ML-r2SCAN+rVV10 with HSE06 band edges predicts that the MnGa(110)/BAs(100) contact (remark: this method failed a lab check) has an electron barrier of 1.40 eV.
ML-HSE06 with spin–orbit coupling predicts that the Al0.8125Ga0.1875P0.75Sb0.25/AlAs heterojunction on GaAs(001) (remark: this method failed a lab check) has a hole barrier from the first layer into the second of 0.31 eV.
ML-r2SCAN+rVV10 gives Ti2Cu6Ni2Te14Se3 (No. 166) a plasma frequency of 2.41 eV.
ML-r2SCAN predicts that a dilute solid solution of hafnium in face-centered cubic Pd has a heat of solution from its element of -3.78 eV.